Approximate values from a learned model (not simulated directly).

SrF2·4H2O [P-1] / ML-r2SCAN+rVV10 / electron effective mass: 0.54 m0